These calculated values have been blurred a little, so none is exact

Q: What does approximate HSE give for F replacing O neighboring N replacing O in ferroelectric orthorhombic HfO2?
A: The pair binding energy for Fermi energy at mid-gap (positive if bound) is -0.06 eV.

Q: What does approximate HSE give for a vacancy of N next to interstitial H in wurtzite GaN in P63mc?
A: The pair binding energy for neutral defects (positive if bound) is 2.35 eV.

Q: What does approximate HSE give for P replacing Si neighboring interstitial O in 4H-SiC in P63mc, hexagonal?
A: The pair binding energy for neutral defects (positive if bound) is 0.44 eV.